Estimated by a model fitted to DFT

## alpha-aluminium oxide (space group No. 167), Ca at the Al position adjacent to Hf at the Al position
ML-estimated HSE06 results
remark: shallow levels aren't counted
transition level above valence band (+2/+1): 0.31 eV

## α-quartz silicon(IV) oxide (space group No. 154), C at the O position adjacent to Nb at the Si position
surrogate HSE06 results
remark: shallow levels aren't counted
transition level above valence band (+1/0): 2.83 eV

## monoclinic hafnium dioxide, Ni at the Hf position adjacent to P at the O position
estimated HSE06 results
remark: shallow levels aren't counted
transition level above valence band (-3/-4): 5.42 eV

## 4H-carborundum (space group No. 186), Al at the Si position adjacent to the Co interstitial
ML-predicted HSE06 results
remark: shallow levels aren't counted
transition level above valence band (0/-1): 3.01 eV